Estimates, from a fitted model

B1.92Fe0.08O3; ML-estimated C13; 14 GPa